Properties predicted by machine learning for materials that may not exist:

## cubic RuS2 (Pa-3, cubic)
ML-r2SCAN+rVV10 results
hole mass: 2.00 m_e

## amorphous Hf69Si17Zr14 oxide
ML-r2SCAN with HSE06's shift results
remark: a learned potential made the glass; this method failed a lab check
estimated Tauc gap: 5.49 eV

## amorphous SiO2/HfO2 with an oxide layer of 75% Ge and 25% Pr
ML-r²SCAN results
remark: a learned potential made the glass; this method failed a lab check; the HfO2 is largely crystalline
threshold shift: -0.215 V

## orthorhombic GaLaO6Y2 (Pmmm, orthorhombic), (010)-oriented surface, from the bulk band edges
ML-r²SCAN results
ionization energy: 5.45 eV

## amorphous Al43Si35Sr22 oxide
ML-r²SCAN results
remark: a learned potential made the glass
formation energy: -3.14 eV/atom

## C16H34N6O4Cr2 (P1)
ML-r2SCAN+rVV10 results
estimated band gap: 3.04 eV

## tetragonal Fe2LaNb8Tc16 (P4/mmm, tetragonal), (110)-oriented surface
ML-RPBE results
adsorption energy of O by RPBE: -1.74 eV

## rhombohedral BaF9HgN (R-3m, rhombohedral)
ML-r²SCAN results
estimated band gap: 2.45 eV

## monoclinic Lu7O32TlY8 (Cm, monoclinic), Tl vacancy hopping, ion charge: 1, path: the easiest
ML-r2SCAN on a learned potential's paths results
migration barrier: 2.04 eV

## HfO2(110) (polar orthorhombic hafnia type)–Pd(001) interface
ML-r2SCAN+rVV10 with HSE06 band edges results
electron barrier: 3.43 eV

## orthorhombic C3CrMo3 (Pmn2_1, orthorhombic), (010)-oriented surface
ML-r²SCAN results
surface energy: 2.67 J/m²

## Ti2N/diamond(100) Schottky junction
ML-r²SCAN results
interface energy: 3.63 J/m²